Surrogate-model predictions for possibly hypothetical materials:

With ML-r2SCAN, quasi-harmonic to first order, we obtain for the Hf-Ga-Co compound Hf₂Ga₃Co [No. 212] a r²SCAN orientation-averaged coefficient of linear thermal expansion at room temperature of 10.7 10⁻⁶/K.

Calculations on Ra₄Mn₃TiO₁₂ (radium manganese titanium oxide) [No. 166] (at 300 K) with ML-r2SCAN+U yield a monoisotopic lattice thermal conductivity of 5.4 W/m·K.